Surrogate-model predictions

Crystal, Symmetry, Case, Theory, Remark, Result
"SiGe, ordered as zinc blende (the real alloy is random)", -, empty Ge lattice site next to interstitial Fe, ML-predicted HSE06, shallow levels aren't counted, ε(+1/0) above the valence band maximum 0.11 eV
wurtzite GaN, P63mc, Ca_Ga-Na_Ga pair, ML-predicted HSE06, shallow levels aren't counted, transition level above valence band (+1/0) 0.2 eV
α-quartz SiO2, -, Mg occupying one Si site paired with interstitial O at nearest-neighbour distance, estimated HSE06, shallow levels aren't counted, ε(+1/0) − E_V 1.37 eV
bixbyite Sc2O3, -, Ag on Sc's site next to C on O's site, estimated HSE06, shallow levels aren't counted, E(+4/+2) − E_VBM 2.32 eV